# Approximate values from a learned model for materials that may not exist (not calculations)

[ML-DFT (r2SCAN)] orthorhombic RuSnTi in Pnma: predicted band gap = 0.00 eV